Estimates, from a fitted model

compound | ML-estimated fundamental gap [electronvolts]
ZrS$_{0.84}$Se$_{1.16}$ (No. 164) | 1.36
Br1 Gd1 H2 O5 | 4.95
Al1 Ga1 Te4 Tl2 (No. 140) | 1.11
Ag1 Ce1 Se3 Zn1 | 1.80
Gd1 Ge1 Rb1 Se4 (No. 19) | 2.37
ZnOP$_{0.012}$V$_{0.028}$ | 3.22
Cs2AgBiBr1.7I4.3 | 2.00
OSeSn | 1.49
Ga1 Ir4 S8 (No. 216) | 1.23
Ca4 O9 Ta2 | 4.81
NbCu$_3$S$_{3.16}$Se$_{0.84}$ | 2.42
B1 Cu3 Mg2 Te4 | 1.86
Ag1 K1 Pr2 Se4 | 1.72
Be2 N2 Zn1 | 3.57
Hg$_{0.99}$Cd$_{0.01}$F$_2$ | 4.20
Mn$_{0.48}$Mg$_{0.52}$GeP$_2$ | 1.34
Mg$_{0.9}$Cd$_{0.1}$Se | 3.74
Na$_{0.6}$Cl$_{2.4}$N | 3.17
As1 S3 Tb1 | 1.91
B5 K3 O10 Zn1 | 4.22
Al2 O7 Pb2 Si1 | 4.35
N0.6P0.4 | 3.59
Zn(H$_2$SbO$_4$)$_2$·2H$_2$O | 4.26
Bi2 O9 Sr3 Te1 | 2.56
Ca1 Mn1 S5 Sb2 | 1.35
Cs2AgBiF6 (Fm-3m) | 3.62
Cu$_{0.05}$Be$_{0.95}$O | 4.61
S$_{0.85}$O$_{0.15}$ (No. 154) | 2.83
Cs4 P2 Zn1 (No. 166) | 1.52
B3 Li1 S10 Ta2 | 2.04
Bi9 Na3 Rb4 Se17 | 0.78
Sm3FeS6 | 1.12